Formula	Method	Remark	Estimated optical band gap (Tauc) [eV]
non-crystalline W–Ta–O (15.8 at.% W, 10.5 at.% Ta and 73.7 at.% O)	ML-r²SCAN with HSE06's shift	a learned potential made the glass; this method failed a lab check	4.06
non-crystalline Hf–Ti–Y–O (14 at.% Hf, 10.9 at.% Ti, 10.2 at.% Y and 65 at.% O)	ML-r²SCAN with HSE06's shift	a learned potential made the glass; this method failed a lab check	4.40
amorphous Ga49Ti40Zr11 oxide	ML-r²SCAN with HSE06's shift	a learned potential made the glass; this method failed a lab check	4.30
non-crystalline La–Hf–O (18.6 at.% La, 17.9 at.% Hf and 63.6 at.% O)	ML-r²SCAN with HSE06's shift	a learned potential made the glass; this method failed a lab check	5.40